Properties predicted by machine learning for possibly hypothetical materials (not simulated directly)

a-Ga0.6Lu0.4O1.5 deposited on 1L-WSe2; ML-r2SCAN with hybrid band edges (remark: a learned potential made the glass; this method failed a lab check); CBM of Ga0.6Lu0.4O1.5 relative to WSe2 0.61 eV
TiBiS2 (R-3m); ML-PBEsol; E_form -1.04 eV per atom
Mo4Nb9Sc2 (P3m1); ML-r2SCAN; E_form 0.02 eV per atom
HfZnS2 (P4/mmm), (101) surface; ML-r2SCAN; workfunction 3.94 eV
HgCs2Br2F2 (I4/mmm); ML-r2SCAN+rVV10; incompressibility 23.4 GPa
interface of PbHfO3 with LaAl0.5Y0.5O3 grown on GdScO3(001); an ML model of a dielectric-dependent hybrid + SOC (remark: this method failed a lab check); VBM of PbHfO3 relative to LaAl0.5Y0.5O3 0.84 eV
interface of InGaSb (In content 12.5%) with Zn0.3125Cd0.6875S0.75Se0.25 grown on InP(001); ML-HSE06 + SOC (remark: this method failed a lab check); CBM of Zn0.3125Cd0.6875S0.75Se0.25 relative to In0.125Ga0.875Sb -0.54 eV
AuAg3NiCo2F14 (P-31c); ML-r2SCAN+U; average electron effective mass 8.8 m₀
Cu2Ge7O16 (Fddd); ML-r2SCAN; incompressibility 180 GPa
CoFeLu2C2 (P-4m2); ML-r2SCAN; unscreened plasma frequency ωp from the r²SCAN functional 2.46 eV
Co3Fe3NiSn2 (P-62m); ML-HSE06; estimated energy band gap 0.00 eV
GaAs (001) with an YSn3 overlayer; ML-r2SCAN; interfacial energy per unit area (γ_int) 0.01 J m-2